These calculated values have been blurred a little, so none is exact.

Approximate PBE0 | the B-Hf pair (BSi–HfSi) in β-silicon nitride (remark: some electrons of B_Si–Hf_Si(-3) may be the host's own; some electrons of Hf_Si(-2) may be the host's own) | binding energy Eb (B_{Si} (q = -1) + Hf_{Si} (q = -2) -> (B_{Si}–Hf_{Si}) (q = -3), isolated defects minus complex) | about -0.47 eV
In approximate DFT-HSE06, the band offset shift (GaP − Si) associated with Sn_Si at the GaP/Si(001) heterointerface (1.69×10¹⁴ per cm²) is 0.01 eV.
With approximate HSE06 (VASP, unrelaxed, k points: 2), the ΔE_seg (bulk reference) for Si0.5Ge0.5 contacted by an amorphous Ti0.62(Si,Ge)0.38 film containing phosphorus on germanium site 4 (adjacent to 4 Ti, 1 Ge and 2 Si, sample 1) is -1.1 eV.
The approximate DFT-r2SCAN result for the ΔG_seg at grain boundaries of molybdenum in nickel at 400 K is about -0.6 eV.
Checked the approximate DFT-r2SCAN rigid work of separation for the OsZr/HfSiO4 interface (remark: a learned potential made the glass) and got 2.24 J m⁻².
With the approximate PBE0 functional, the binding energy Eb (Be_{Ga} (q = 0) + Mg_{Ga} (q = 0) -> (Be_{Ga}–Mg_{Ga}) (q = 0), isolated defects minus complex) for the Be-Mg pair (BeGa–MgGa) in monoclinic gallium(III) oxide works out to 0.96 eV.
Note on the N-Nb pair (NO–NbSn) in tetragonal rutile tin dioxide: ΔE relative to the closest pair (lowest found, q = 0, d = 3.81 Å) with approximate DFT-r2SCAN is 0.49 eV.
System: the Hf-Mg pair (HfIn–MgZn) in IGZO (P2/m, an ordered alloy); functional: approximate DFT-HSE06; binding energy Eb (neutral pair from neutral constituents, isolated defects minus complex): about -0.3 eV.
Checked the approximate HSE06 + SOC conduction band offset of the second layer with respect to the first layer for In0.125Al0.875As0.25Sb0.75/In0.0625Al0.4375Ga0.5Sb on InAs0.6875Sb0.3125(001) and got 0.2 eV.
Q: What is the approximate DFT-HSE06 (-/2-) defect level above the top of the valence band for the Al-vacancy pair (AlSi–VSi) in 3C-silicon carbide (F-43m) (remark: Al_Si–v_Si(-1) can rearrange into a lower defect; Al_Si–v_Si can rearrange into a lower defect)? A: about 2.5 eV.
Going by approximate DFT-HSE06, the E_mig for 3D diffusion for Mn migration by the interstitial mechanism in BN (F-43m, zinc-blende, charge 0, unpaired electrons: 1) (remark: If the spin changes on the way, to 3 unpaired electrons, the barrier in r2SCAN could be as low as 1.60 eV; If the spin changes on the way, to 3 unpaired electrons, the barrier in HSE06 could be as low as 1.38 eV) should be about 2.09 eV.
